Estimates, from a fitted model

ML-estimated band gap E_g [electronvolts]:
tetragonal Cu₁.₉₃Li₀.₀₇ZnSnS₄ (I4̄): 1.51
TiFe₂S₅: 0.46
P21/m CuSO3: 3.32
Al₀.₉Ga₀.₁As₀.₈Sb₀.₂: 1.76
Rb₂HgS₂: 3.05
TbMg₃(OH)₆Br₃: 5.70
Zn₀.₉₉Cd₀.₀₁Te: 2.26
Cs₂Zn₀.₃Hg₅.₇S₇: 1.67